Estimates, from a fitted model

For each compound: ML-estimated total thermal conductivity [W m⁻¹ K⁻¹]; ML-estimated volume per atom [Å³]; ML-estimated bulk modulus [GPa]; ML-estimated Debye temperature [K]; ML-estimated enthalpy of formation [eV atom⁻¹]
NiRuSb3 is 14.2, 19.80, 113, 263, -0.23
InRh7 is 71, 14.45, 231, 412, -0.08
Ca3InSb3 is 1.32, 30.3, 39.2, 232, -0.91
LaSbTe2O is 1.19, 27.0, 44.1, 183, -1.57
titanium(IV) phosphide is 7.6, 15.92, 117, 541, -1.08
Hf9Ti4Ni is 6.4, 20.5, 99, 180, -0.08
Al2.7LaSi0.3 is 17.4, 21.7, 73, 398, -0.53
BaCS3 is 1.08, 24.3, 26.2, 206, -1.13